# Machine-learning estimates for real and hypothetical materials

PoS (P-6m2); ML-DFT (r2SCAN); estimated band gap 0.00 eV
Na3H3Se2SO12 (P21/c); ML-DFT (r2SCAN); hole mass 25.2 m_e
Cu (Fm-3m), dilute Cd solute; ML-DFT (r2SCAN); heat of solution from its element 0.63 eV
V2SiO5(010) (Fddd), from the bulk band edges; ML-hybrid DFT (HSE06); ionization energy 6.94 eV
Y2ZrGa6 (C2/m); ML-DFT (r2SCAN); formation energy -0.65 eV per atom
Si/HgxMg1−xSe (x = 0.125) heterostructure, strained to Ge (001); ML-HSE06 with spin–orbit coupling (remark: this method failed a lab check); electron barrier from the first layer into the second 0.55 eV
amorphous As45Ga15Se29Te11; an ML model of a learned potential; density 4.72 g/cm³
SrGeAsN (P63/m), temperature: 300; ML-r2SCAN+rVV10; mean lattice thermal conductivity with one isotope of each element at 300 K by the Boltzmann equation in r2SCAN 2.96 W/(m K)
Au (Fm-3m), dilute Ag solute; ML-DFT (r2SCAN); heat of solution from its element -0.20 eV
Cu2SiO4 (P21); ML-DFT (r2SCAN); electron effective mass 10.6 electron masses
crystalline MoCuC2/amorphous ZrO2 interface, with 2 O/nm² at the interface; ML-DFT (r2SCAN) (remark: a learned potential made the glass); unrelaxed work of separation 2.96 J/m²
Tb2MgS4 (I-42d), Tb on S's site; ML-DD-RSH-CAM (remark: further charges may be stable; 4f levels left out); transition level above valence band (+1/0) 2.82 eV